Si0.5Ge0.5/Si0.71875Ge0.28125 on Si0.3125Ge0.6875(001)
functional: ML-HSE06 + spin-orbit coupling
remark: this method failed a lab check
Ec(Si0.71875Ge0.28125) - Ec(Si0.5Ge0.5): -0.22 eV

orthorhombic ScSmO3 (space group Pnma)
functional: ML-r2SCAN+U
remark: without LO-TO splitting
maximum zone-center phonon frequency (no LO-TO splitting): 671 cm-1